Surrogate-model predictions

{"compound": "Pnnm NiSb2(101) on Fm-3m Mg2Si(110)", "method": "ML-r²SCAN+rVV10", "remark": "this method failed a lab check: work of separation", "ideal work of separation (W_sep) [J m-2]": 1.26}
{"compound": "YGe(111)/ZrSiS(001) interface", "method": "ML-r²SCAN+rVV10", "ideal work of separation (W_sep) [J m-2]": 1.17}
{"compound": "ZrS3(001)/NdAlO3(11-20) interface", "method": "ML-r²SCAN+rVV10", "ideal work of separation (W_sep) [J m-2]": 0.52}
{"compound": "WS2(0001)/FeSi(110) interface", "method": "ML-r²SCAN+rVV10", "ideal work of separation (W_sep) [J m-2]": 0.4}
{"compound": "Ti(0001)/TaAs2(10-1) interface", "method": "ML-r²SCAN+rVV10", "ideal work of separation (W_sep) [J m-2]": 3.94}
{"compound": "As2O5(100)/SrS(100) interface", "method": "ML-r²SCAN+rVV10", "ideal work of separation (W_sep) [J m-2]": 1.44}
{"compound": "Ag(110)/BaTe3(100) interface", "method": "ML-r²SCAN+rVV10", "remark": "this method failed a lab check: work of separation", "ideal work of separation (W_sep) [J m-2]": 1.35}
{"compound": "Ti5Al2C3(0001)/TbMg(110) interface", "method": "ML-r²SCAN+rVV10", "ideal work of separation (W_sep) [J m-2]": 2.7}
{"compound": "MgBe2N2(0001)/rhombohedral Ga2O3(0001) interface", "method": "ML-r²SCAN+rVV10", "ideal work of separation (W_sep) [J m-2]": 2.53}
{"compound": "Li(110) bonded to Li3PO4(110)", "method": "ML-r²SCAN+rVV10", "remark": "this method failed a lab check: a work of adhesion's change between two substrates", "separation work [J m-2]": 0.72}
{"compound": "P42/mnm CoGa3(001) on P6/mmm CoSn(0001)", "method": "ML-r²SCAN+rVV10", "ideal work of separation (W_sep) [J m-2]": 3.17}
{"compound": "Pm-3m TmIn3(100) on P63/mmc Dy(0001)", "method": "ML-r²SCAN+rVV10", "ideal work of separation (W_sep) [J m-2]": 2.31}
{"compound": "Cu(111)/VNi3(001) interface", "method": "ML-r²SCAN+rVV10", "ideal work of separation (W_sep) [J m-2]": 4.04}
{"compound": "RuTe2(110)/CdZnTe2(100) [zincblende (110)] interface", "method": "ML-r²SCAN+rVV10", "ideal work of separation (W_sep) [J m-2]": 0.8}
{"compound": "Zr5Te6(10-10)/Ni2Ge(100) interface", "method": "ML-r²SCAN+rVV10", "ideal work of separation (W_sep) [J m-2]": 1.89}
{"compound": "Cu15Si4(110)/ScAuSn(110) interface", "method": "ML-r²SCAN+rVV10", "remark": "this method failed a lab check: work of separation", "ideal work of separation (W_sep) [J m-2]": 2.87}
{"compound": "P63/mmc Tc(10-10) on Pm-3m ThTe(110)", "method": "ML-r²SCAN+rVV10", "ideal work of separation (W_sep) [J m-2]": 2.91}
{"compound": "ZrB12(110)/Rb2Te(110) interface", "method": "ML-r²SCAN+rVV10", "remark": "this method failed a lab check: work of separation", "ideal work of separation (W_sep) [J m-2]": 0.93}
{"compound": "ThP(100)/La2O2S(0001) interface", "method": "ML-r²SCAN+rVV10", "remark": "this method failed a lab check: work of separation", "ideal work of separation (W_sep) [J m-2]": 1.11}
{"compound": "ZrTe(10-10)/MgSc2S4(100) interface", "method": "ML-r²SCAN+rVV10", "remark": "this method failed a lab check: work of separation", "ideal work of separation (W_sep) [J m-2]": 0.51}
{"compound": "PdCoO2(0001)/Pb(100) interface", "method": "ML-r²SCAN+rVV10", "ideal work of separation (W_sep) [J m-2]": 3.16}
{"compound": "HfTe2(0001)/rhombohedral InSe(0001) interface", "method": "ML-r²SCAN+rVV10", "remark": "this method failed a lab check: work of separation", "ideal work of separation (W_sep) [J m-2]": 0.27}
{"compound": "Ti(0001)/GaPO4(0001) interface", "method": "ML-r²SCAN+rVV10", "remark": "this method failed a lab check: work of separation", "ideal work of separation (W_sep) [J m-2]": 3.3}
{"compound": "cubic CdS(110)/LaSF(101) interface", "method": "ML-r²SCAN+rVV10", "ideal work of separation (W_sep) [J m-2]": 0.64}
{"compound": "ScSi(001)/NiSi(001) interface", "method": "ML-r²SCAN+rVV10", "ideal work of separation (W_sep) [J m-2]": 2.85}
{"compound": "La(001) on TiO2(110) (rutile structure)", "method": "ML-r²SCAN+rVV10", "remark": "this method failed a lab check: a work of adhesion's change between two substrates", "separation work [J m-2]": 2.45}
{"compound": "YSi(010)/NbAu2(11-20) interface", "method": "ML-r²SCAN+rVV10", "ideal work of separation (W_sep) [J m-2]": 2.62}
{"compound": "Pr2O2S(01-11)/TlBiS2(01-12) interface", "method": "ML-r²SCAN+rVV10", "ideal work of separation (W_sep) [J m-2]": 0.75}
{"compound": "PdF4(100)/As2Te3(100) interface", "method": "ML-r²SCAN+rVV10", "ideal work of separation (W_sep) [J m-2]": 1.12}
{"compound": "Ru7B3(0001)/Sb2Te(0001) interface", "method": "ML-r²SCAN+rVV10", "ideal work of separation (W_sep) [J m-2]": 2.84}
{"compound": "C2/m NbAs2(001) on R-3c Ni3C(01-12)", "method": "ML-r²SCAN+rVV10", "ideal work of separation (W_sep) [J m-2]": 4.08}
{"compound": "P21/m TiS3(001) on Pbam Pb3O4(100)", "method": "ML-r²SCAN+rVV10", "ideal work of separation (W_sep) [J m-2]": 0.29}